Learned estimates of DFT results (not calculations)

ML-r2SCAN+U run on CaV2Ge3Se7O4 (space group Pmmm, #47) finished: electron effective mass = 2.18 m_e
ML-r2SCAN meta-GGA run on RbNaPbF6 (space group P312, #149) finished: electron effective mass = 1.22 m_e
ML-r2SCAN+rVV10 run on C11H8InN5O3 (space group P-1, #2) finished: electron effective mass = 7.0 m_e
ML-r2SCAN+U run on Mg3CoO4 (space group R-3m, #166) finished: electron effective mass = 16.1 m_e
ML-r2SCAN+U+rVV10 run on C4Sn16Mn2As2O14P2 (space group P3m1, #156) finished: electron effective mass = 0.56 m_e
ML-r2SCAN+U run on high-pressure (VO)2P2O7 finished: electron effective mass = 6.7 m_e
ML-r2SCAN+rVV10 run on K4BiPu3S8 (space group R-3m, #166) finished: electron effective mass = 18.1 m_e
ML-r2SCAN+rVV10 run on Cs3RbCuS4O11 (space group P1, #1) finished: electron effective mass = 25.1 m_e
ML-r2SCAN+rVV10, without spin-orbit coupling, over all directions run on ZnZrBr6 (space group P-31c, #163) finished: electron effective mass = 3.2 m_e
ML-r2SCAN meta-GGA run on La3CF5 (space group Amm2) finished: electron effective mass = 1.90 m_e
ML-r2SCAN+rVV10 run on C14H15BrN2O (space group P21) finished: electron effective mass = 6.1 m_e
ML-r2SCAN meta-GGA run on Cs3Ag(OCN)4 (space group P21/c, #14) finished: electron effective mass = 1.62 m_e
ML-r2SCAN meta-GGA run on Sr2CaF8 (space group Cm) finished: electron effective mass = 11.7 m_e
ML-r2SCAN meta-GGA run on ordered Zn0.5Hg0.5S (space group Pmn21, #31) finished: electron effective mass = 0.120 m_e
ML-r2SCAN meta-GGA run on CoFeVO5 (space group Pnma, #62) finished: electron effective mass = 13.2 m_e
ML-r2SCAN+rVV10 run on C7H6ClBiO2 (space group P-1, #2) finished: electron effective mass = 3.3 m_e
ML-r2SCAN+rVV10 run on Cs8Ac8Sn8Se3S21 (space group Cmme, #67) finished: electron effective mass = 0.57 m_e
ML-r2SCAN+rVV10 run on Cd2Co2Sn2SbAs7 (space group C2, #5) finished: electron effective mass = 0.272 m_e
ML-r2SCAN meta-GGA run on NaAcRuO6 (space group P312, #149) finished: electron effective mass = 1.58 m_e
ML-r2SCAN meta-GGA run on SrZn3Tc4O12 (space group Im-3) finished: electron effective mass = 1.82 m_e
ML-r2SCAN+rVV10 run on Mg3In2Ga4Po6Se6 (space group P1, #1) finished: electron effective mass = 0.128 m_e
ML-r2SCAN meta-GGA run on Ba3Ca9Nb8O32 (space group P21, #4) finished: electron effective mass = 2.11 m_e
ML-r2SCAN+rVV10 run on H5P3O10 (space group P-1) finished: electron effective mass = 0.57 m_e
ML-r2SCAN+rVV10 run on TlAgPoO3 (space group Iba2) finished: electron effective mass = 0.84 m_e